Approximate values: calculated results with some random noise added.

Applied to the vacancy-beryllium pair (VAs–BeGa) in CuAu-type In0.5Ga0.5As (ordered alloy phase), approximate DFT-r2SCAN gives the (2+/0) defect level above the top of the valence band as about -0.07 eV.
The (-/2-) defect level above the top of the valence band for the vacancy-tellurium pair (VAl–TeAs) in cubic aluminum arsenide, according to approximate DFT-HSE06, is about 1.71 eV.
Approximate PBE0 predicts the (0/-) defect level above the top of the valence band for B on Al's site next to Sc on Al's site in wurtzite AlN (P63mc) to be about 5.88 eV.
Note on Al on Si's site next to Y on Zr's site in ZrSiO4 (I41/amd) (remark: the host may rearrange around Al_Si–Y_Zr(+1)): (+/0) defect level above the top of the valence band with approximate PBE0 is about 0.36 eV.
For the (5+/3+) defect level above the top of the valence band for N on O's site next to a vacancy of Mg in MgO (Fm-3m) (remark: N_O–v_Mg(+5) may not be converged; N_O–v_Mg(+3) can rearrange into a lower defect; N_O–v_Mg can rearrange into a lower defect), the approximate DFT-HSE06 value is about 0.35 eV.
In this work, the (+/0) defect level above the top of the valence band for the lithium-lithium pair (LiGa–LiGa) in monoclinic gallium oxide (remark: the host may rearrange around Li_Ga–Li_Ga(+1)) at the approximate PBE0 level is 1.5 eV.
At the approximate PBE0 level, the (0/3-) defect level above the top of the valence band for Ta on Zr's site next to a vacancy of Zr in monoclinic ZrO2 (P21/c) (remark: the host may rearrange around Ta_Zr–v_Zr(0)) is about 2.48 eV.
With approximate DFT-r2SCAN, the (0/-) defect level above the top of the valence band for Ti on Hf's site next to Y on Hf's site in monoclinic HfO2 (P21/c) is about 0.4 eV.
The approximate DFT-HSE06 prediction for the (6+/5+) defect level above the top of the valence band of the silicon-nitrogen pair (SiSc–NO) in C-type scandium oxide (remark: N_O–Si_Sc(+6) may not be converged; the host may rearrange around N_O–Si_Sc(+6)) is 1.05 eV.
